Machine-learning estimates, not calculations

| Formula | Theory | Remark | Work of separation [J/m²] |
|---|---|---|---|
| orthorhombic ZrSi(010)/cubic Ir3Ge7(100) interface | ML-estimated r²SCAN+rVV10 | - | 2.3 |
| cubic LaPb3(100)/tetragonal BaMoO4(001) interface | ML-estimated r²SCAN+rVV10 | this method failed a lab check: work of separation | 0.74 |
| cubic LaPt2(111)/cubic ThTe(111) interface | ML-estimated r²SCAN+rVV10 | - | 3.31 |
| Im-3m W(111) on Fm-3m Co2FeAl(110) | ML-estimated r²SCAN+rVV10 | - | 4.42 |
| tetragonal Pt3Ge(101)/hexagonal Tl(0001) interface | ML-estimated r²SCAN+rVV10 | - | 1.9 |
| cubic Th(100)/orthorhombic Ti2Se(100) interface | ML-estimated r²SCAN+rVV10 | - | 2.61 |
| tetragonal PtS(112)/rhombohedral MgPdF6(01-12) interface | ML-estimated r²SCAN+rVV10 | - | 0.74 |
| cubic TiIr3(110)/monoclinic TiO(20-1) interface | ML-estimated r²SCAN+rVV10 | - | 4.07 |
| cubic NbIr3(100)/cubic AlAs(100) interface | ML-estimated r²SCAN+rVV10 | this method failed a lab check: work of separation | 3.82 |
| cubic FeRh(110)/orthorhombic Pd7Se4(010) interface | ML-estimated r²SCAN+rVV10 | - | 2.9 |
| TiSi2(010) [Fddd]/tetragonal MoSi2(101) interface | ML-estimated r²SCAN+rVV10 | - | 2.9 |
| Au(001)–Ta3N5(110) (pseudobrookite structure) interface | ML-estimated r²SCAN+rVV10 | this method failed its lab check | 1.11 |
| F-43m NiMnSb(110) on Fm-3m ZrC(100) | ML-estimated r²SCAN+rVV10 | - | 2.16 |
| cubic LiZn(100)/trigonal PtS2(0001) interface | ML-estimated r²SCAN+rVV10 | this method failed a lab check: work of separation | 1.09 |
| cubic NiSi2(110)/hexagonal MoP(10-10) interface | ML-estimated r²SCAN+rVV10 | - | 1.85 |
| RuAl(110)–ZrSi(210) (FeB structure) interface | ML-estimated r²SCAN+rVV10 | this method has passed no lab check, and failed one on pairs that react | 3.67 |
| Cc Ga2Se3(010) on Cc Cu2SiSe3(010) | ML-estimated r²SCAN+rVV10 | - | 1.08 |
| tetragonal Sn(101)/cubic ZrC(100) interface | ML-estimated r²SCAN+rVV10 | - | 1.81 |
| hexagonal TaB2(10-11)/cubic YAg(110) interface | ML-estimated r²SCAN+rVV10 | - | 2.74 |
| orthorhombic Ta3N5(001)/rhombohedral Sr2NBr(0001) interface | ML-estimated r²SCAN+rVV10 | - | 0.45 |
| TiSi2(010) [Fddd]/hexagonal TiSe(10-10) interface | ML-estimated r²SCAN+rVV10 | - | 1.77 |
| trigonal Ni2In3(0001)/cubic MgPd(100) interface | ML-estimated r²SCAN+rVV10 | - | 2.83 |
| tetragonal Sn(100)/cubic ErAuSn(110) interface | ML-estimated r²SCAN+rVV10 | this method failed a lab check: work of separation | 1.64 |
| cubic ScRh3(110)/cubic PbTe(110) interface | ML-estimated r²SCAN+rVV10 | this method failed a lab check: work of separation | 2.01 |
| cubic LaRu2(100)/monoclinic ZrTe3(001) interface | ML-estimated r²SCAN+rVV10 | - | 1.78 |
| cubic TaIr3(111)/orthorhombic InBr(010) interface | ML-estimated r²SCAN+rVV10 | this method failed a lab check: work of separation | 1.34 |
| P63/mmc GaSe(0001) on R-3m AgScO2(01-12) | ML-estimated r²SCAN+rVV10 | - | 0.4 |
| cubic MgPd(110)/cubic YRh2(110) interface | ML-estimated r²SCAN+rVV10 | - | 2.76 |
| hexagonal AlB2(0001)/orthorhombic RuAs2(010) interface | ML-estimated r²SCAN+rVV10 | this method failed a lab check: work of separation | 2.49 |
| monoclinic Nb2Se3(10-1)/cubic K2PdCl6(110) interface | ML-estimated r²SCAN+rVV10 | this method failed a lab check: work of separation | 0.55 |
| rhombohedral PdCoO2(01-15)/orthorhombic NiSi(011) interface | ML-estimated r²SCAN+rVV10 | - | 3.35 |
| orthorhombic DyCl3(010)/tetragonal SnO2(110) interface | ML-estimated r²SCAN+rVV10 | - | 0.41 |